compound; symmetry; functional; estimated electronic band gap [eV]
CuFr3Cl5; P4/mbm; ML-HSE06 hybrid DFT; 1.9
Cr4Tl9Y2Ce3Te18; C2/m; ML-DD-r²SCANH with spin-orbit coupling; 0.4
Mg2FeSrF8; P2/m; ML-HSE06 hybrid DFT; 4.2
P2O5; C2221; ML-HSE06 hybrid DFT; 7.3
MgCaSe2; R3m; ML-HSE06 hybrid DFT; 3.1
Fr3BiO3; P213; ML-HSE06 hybrid DFT; 3.9
Ag2Mn3P4O14; P-1; ML-HSE06 hybrid DFT; 3.7
Al3Sc6Te5O10; P1; ML-HSE06 hybrid DFT; 0.2
kesterite ZnAg2SiS4; -; ML-HSE06 hybrid DFT; 2.9
MnP2SeS3; P1; ML-HSE06 hybrid DFT; 2.6
Sc6Zr5La4O25; C2/c; ML-G0W0 with spin-orbit coupling; 5.9
KAl5O6(OH)4·2H2O; Aea2; ML-HSE06 hybrid DFT; 6.5